Output of a DFT surrogate for real and hypothetical materials (not simulated directly)

Q: What does ML-DFT (r2SCAN) give for Ca₁₀Cd₃Hg₂Te₁₅ (P2₁/m, no. 11)?
A: The static εr is 17.

Task: estimate the ML-hybrid DFT (HSE06) result for SrCuF5 (Immm).
Answer: predicted bandgap 3.5 eV

Q: What does ML-DFT (r2SCAN) give for Ga and Al on each other's sites in AlGa3Sb4 (P-43m) (charge: 0)?
A: The close anti-site pair energy is -0.1 eV.

Task: estimate the ML-DFT (r2SCAN) result for Y₂HfN₂S₂ (I4/mmm, no. 139).
Answer: formation energy from the elements -2.2 eV/atom

Q: What does ML-DFT (r2SCAN) give for Ba₂ZrTaS₆ (P2₁/c, no. 14)?
A: The bulk modulus B is 75 GPa.

Task: estimate the ML-r²SCAN+rVV10 result for two-layer IrSe₂ (remark: this method failed a lab check).
Answer: energy per unit area required to separate the layers 0.61 J/m²

Task: estimate the ML-r²SCAN with HSE06 band edges result for Li on Be's site in HgBeSe2 (Pna21) (in the growth that favours it most) (remark: further charges may be stable).
Answer: E_form (EF at midgap) 0.2 eV

Task: estimate the ML-r²SCAN+rVV10 result for MgZnPbSe₄ (P1̄, no. 2).
Answer: hole effective mass 0.8 mₑ

Task: estimate the ML-DFT (r2SCAN) result for CdZnTe₂(110) covered by VNi₂Ga.
Answer: γ_int 0.9 J/m²

Task: estimate the ML-DFT (r2SCAN) result for O5As4 (R3c).
Answer: r2SCAN high-frequency relative permittivity 3.6

Q: What does ML-hybrid DFT (HSE06) give for nitrogen replacing oxygen (N_{O}) in C₂H₅NaO₆P₂Zn (P2₁/c, no. 14) (remark: further charges may be stable)?
A: The (1+/0) charge transition level above the VBM is 0.4 eV.

Q: What does ML-r²SCAN+rVV10 give for CaZn₇TeSe₇O₂₄ (R3̄, no. 148)?
A: The predicted bandgap is 3.4 eV.

Q: What does ML-hybrid DFT (HSE06) give for a-Si₀.₄₁Y₀.₃₂Sc₀.₂₇Ox (remark: a learned potential made the glass)?
A: The predicted band gap (tail states included) is 5.6 eV.

Q: What does ML-DFT (r2SCAN) give for the Cr–Mo exchange defect in CrMo₃S₄ (P1̄, no. 2) (charge: 0)?
A: The close anti-site pair energy is 1.6 eV.

Q: What does ML-r²SCAN+rVV10 with HSE06 band edges give for the Pd(111)/1L-ZrNCl junction (remark: this method failed a lab check)?
A: The barrier height ΦBn is 0.3 eV.

Task: estimate the ML-DFT (r2SCAN) result for Ga₂Cu₄Sn₂WO₁₂ (P4mm, no. 99).
Answer: formation energy from the elements -1.5 eV/atom